All results below come from a machine-learned surrogate that estimates what the named method would give; none is a calculation or measurement. Some random noise has been added.

The estimated HSE06 value of the complex binding energy (sum of the two neutral formation energies minus that of the neutral pair) for interstitial W and the V_O defect on neighbouring sites in La2O3 is 1.48 eV.
Entry for one vanadium atom in an interstitial position and a single Cu atom replacing Ga in adjacent positions in the Ga2O3 lattice: estimated HSE06 association energy (energy released on pairing, with all species neutral) = about 5.84 eV.
Using estimated HSE06, we find that the defect-defect binding energy for HfO2 (P21/c) containing P substituting for O and the Bi-on-O substitution as nearest neighbours (remark: all defects neutral) is 1.6 eV.
Evaluating the binding energy (drop in energy from two distant neutral defects to one neutral pair) for one Ta atom adsorbed on the sheet next to the B-on-W substitution in monolayer WSe2 with estimated HSE06 gives 4.3 eV.
The neutral complex binding energy for the 1NN complex of a single As atom replacing O with Mn on the Y sublattice in Y2O3 (Ia-3), according to estimated HSE06, is 2.3 eV.
For the Fe_i defect immediately neighbouring the Ge_Ga substitutional defect in InGaAs2, the pair dissociation energy (energy needed to split the neutral pair into isolated neutral defects) expected from estimated HSE06 is about 0.4 eV.
Note on the defect formed when the C monovacancy captures the Mo interstitial in SiC (F-43m): neutral-pair binding energy (positive when the pair is more stable than its separate neutral parts) with estimated HSE06 is 4.9 eV.
Method: estimated HSE06; property: pair binding energy (neutral charge states, negative if unbound); structure: the 1NN complex of As at a site normally held by O with an extra Na atom between lattice sites in hexagonal La2O3; value: about 2.7 eV.
Note that the estimated HSE06 pair binding energy for the Hf adatom directly beside a single Fe adatom in monolayer MoSe2 (remark: all defects neutral) is 2.36 eV.
The binding energy (drop in energy from two distant neutral defects to one neutral pair) for Re on the Zn sublattice in the first coordination shell of Hf on the Zn sublattice in zinc-blende ZnS, according to estimated HSE06, is 1.9 eV.
The estimated HSE06 data give the binding energy (separated minus paired, all defects neutral) for an interstitial Pd atom next to substitutional W on the Zr site in HfZrO4 as 4.3 eV.
